# Approximate values from a learned model for materials that may not exist (not first-principles results)

Compound; Theory; Remark; Valence band lineup (MgS measured from Cd0.25Mg0.75S0.1875Te0.8125) [eV]
magnesium sulfide–Cd0.25Mg0.75S0.1875Te0.8125 heterointerface (substrate: Zn0.8125Mg0.1875Te(001)); ML-HSE06+SOC; this method failed a lab check; -1.51